ML estimates for real and hypothetical materials (not calculations).

ML-r2SCAN run on Na7SbO6 (space group R3), at a temperature of 300 K finished: lattice thermal conductivity in 100 nm grains = 2.30 W/(m K)
ML-r²SCAN+rVV10 run on Cs2GeS3 (space group C2/m), at 300 K finished: lattice thermal conductivity in 100 nm grains = 0.46 W/(m K)
ML-r2SCAN run on CeNiSb2 (space group P-3m1) finished: reflectance (550 nm) = 45.9 %
ML-r²SCAN with spin–orbit coupling run on KV2GaAs2O12 (space group C2/m) finished: valence spin splitting = 0.00 meV